About these data: all values are estimated by a machine-learned model of the named method and are neither calculated nor measured. Some random noise has been added.

The surrogate r2SCAN result for the segregation energy (energy change on moving the dopant from inside the semiconductor to its most stable interface site) of an extra O atom between lattice sites at the buried interface of amorphous Al0.6Si0.4O1.7-covered Si(001) (remark: an idealized interface; a learned potential made the glass) is -0.9 eV.
For a single Li interstitial at the boundary between SiGe(001) and a film of amorphous Al0.9Mg0.1O1.45 (remark: an idealized interface; a learned potential made the glass), the segregation energy (minimum dopant energy over interface sites minus its energy within the semiconductor) expected from surrogate r2SCAN is -2.3 eV.
Within the surrogate r2SCAN approximation, the best-site segregation energy for the vanadium interstitial located at the Si(111)/Ca boundary (remark: an idealized interface) takes the value about -0.95 eV.
For Co at an interstitial site at the interface of Si(111) with an overlayer of ErS (relaxed from COD 1527342) (remark: an idealized interface), the surrogate r2SCAN segregation energy (energy change on moving the dopant from inside the semiconductor to its most stable interface site) is -0.84 eV.
If surrogate r2SCAN is used for the Cu_i defect placed at the Sb-on-Si(110) interface (remark: an idealized interface), the resulting segregation energy (negative when the best interface site is more stable than a site inside the semiconductor) is -0.89 eV.
If you need the dopant segregation energy (best interface site relative to the semiconductor interior, negative if the interface is preferred) for substitutional Mg at the Si(111) face beneath a layer of CuAl (remark: an idealized interface), surrogate r2SCAN gives -2.6 eV.
Entry for the N_i defect at the junction of Ir (fcc) and Si(111) (remark: an idealized interface): surrogate r2SCAN minimum segregation energy (interface minus semiconductor interior, at the most favourable site) = -1.1 eV.
The surrogate r2SCAN data give the interfacial segregation energy (energy at the preferred interface site, taking the semiconductor interior as zero) for the Sb_Si substitutional defect at an interface site in the Au2Ga (relaxed from COD 1510410)/Si(110) stack (remark: an idealized interface) as -1.1 eV.
The surrogate r2SCAN segregation energy (best interface site versus semiconductor bulk, negative values favour pile-up) for the N_i defect at the junction of Sn and Si(110) (remark: an idealized interface) is about -1.0 eV.
Within surrogate r2SCAN, the segregation energy per atom (most stable interface position minus a position inside the semiconductor) for an extra C atom between lattice sites at the plane of contact between Mo3Si (A15) and Si(111) (remark: an idealized interface) comes to -1.66 eV.
With exchange and correlation described by surrogate r2SCAN, the interfacial dopant segregation energy for the TaPt2/Si(001) interface with one Ga atom in place of a host Si atom (remark: an idealized interface) is about -0.98 eV.
Using surrogate r2SCAN, we find that the interfacial dopant segregation energy for the Te-on-Si substitution at the Si(001) face beneath a layer of amorphous AlO1.29N0.14 (remark: an idealized interface; a learned potential made the glass) is -1.42 eV.
Method: surrogate r2SCAN; property: solute segregation energy (energy with the dopant at its preferred interface site less that with it in the semiconductor); structure: one Au atom in an interstitial position at an interface site in the V2C (relaxed from COD 1533881)/Si(001) stack (remark: an idealized interface); value: -2.4 eV.
Estimated best-site segregation energy for substitutional Ge on the Si site at the buried interface of PtGe2 (CaCl2 type)-covered Si(110) (remark: an idealized interface) (surrogate r2SCAN): -0.39 eV.
Checked the surrogate r2SCAN interface segregation energy for one O atom in an interstitial position at the interface of amorphous Hf0.9Si0.1O1.45N0.36 on SiGe(001) (remark: an idealized interface; a learned potential made the glass) and got -0.4 eV.
We report the surrogate r2SCAN interface segregation energy for P on a host lattice site at the boundary between Si(001) and a film of Rh3Se8 (relaxed from COD 9008145) (remark: an idealized interface) as -0.7 eV.
The surrogate r2SCAN dopant segregation energy (positive if the dopant prefers the semiconductor interior to every interface site) for the Hf interstitial at the interface between LaZn4 and Si(001) (remark: an idealized interface) is -1.9 eV.
The surrogate r2SCAN functional places the segregation energy for the Al interstitial at the interface of Si(001) with an overlayer of NiGa (CsCl type) (remark: an idealized interface) at -2.5 eV.
